crystal, method, remark, n-type barrier height [eV]
MoS2 monolayer supported on Bi(0001), ML-r²SCAN+rVV10 with HSE06 band edges, this method failed a lab check, 0.2
SrPo(100) (Fm-3m) covered by CuSe2(010) (Pnnm), ML-r²SCAN+rVV10 with HSE06 band edges, this method failed a lab check, 1.9